At the ML-r2SCAN meta-GGA level, a (0001) slab of Sr3AlN3 (space group #176) (from the bulk band edges) shows an ionization energy of 3.4 eV.

According to ML-HSE06 hybrid DFT, a (12-30) slab of YAl(BO3)2 (space group #176) (from the bulk band edges) has an ionization energy of 8.5 eV.

According to ML-HSE06 hybrid DFT, a (310) slab of Na6Ge2S7 (space group #15) (from the bulk band edges) has an ionization energy of 5.6 eV.

At the ML-r2SCAN meta-GGA level, a (001) slab of strontium gallate (SrGa2O4) (space group #74) (from the bulk band edges) shows an ionization energy of 6.2 eV.

According to ML-r2SCAN meta-GGA, the (10-2) surface of CuTi2O2(PaO4)2 (space group P21/c) (from the bulk band edges) has an ionization energy of 6.5 eV.

At the ML-HSE06 hybrid DFT level, a (131) slab of Mg6SeO5 (space group #12) (from the bulk band edges) shows an ionization energy of 5.1 eV.

According to ML-r2SCAN meta-GGA, a (11-21) slab of NaNdF4 (space group #143) (from the bulk band edges) (remark: 4f levels left out) has an ionization energy of 9.1 eV.

According to ML-HSE06 hybrid DFT, a (110) slab of iron ditelluride (FeTe2) (space group #58) (from the bulk band edges) has an ionization energy of 4.9 eV.

At the ML-HSE06 hybrid DFT level, the (010) surface of Bi3InTe6 (space group Cm) (from the bulk band edges) shows an ionization energy of 5.1 eV.

At the ML-HSE06 hybrid DFT level, a (130) slab of Al5Sb3Te3 (space group #45) (from the bulk band edges) shows an ionization energy of 5.5 eV.

According to ML-HSE06 hybrid DFT, a (0001) slab of BaNi3V2O8(OH)2 (space group #166) (from the bulk band edges) has an ionization energy of 5.6 eV.

At the ML-r2SCAN+rVV10 level, the (20-1) surface of C7H16N2O4 (space group P21) (from the bulk band edges) shows an ionization energy of 5.9 eV.

At the ML-HSE06 hybrid DFT level, a (01-11) slab of Ba3SrTa2O9 (space group #164) (from the bulk band edges) shows an ionization energy of 4.7 eV.

According to ML-r2SCAN meta-GGA, a (-111) slab of Sr4Li2Mn3S8 (space group #2) (from the bulk band edges) has an ionization energy of 4.4 eV.

At the ML-r2SCAN meta-GGA level, the (010) surface of FeNbO4 (space group C2/c) (from the bulk band edges) shows an ionization energy of 7.4 eV.

According to ML-r2SCAN+rVV10, a (010) slab of C5H10N2O6 (space group #4) (from the bulk band edges) has an ionization energy of 6.5 eV.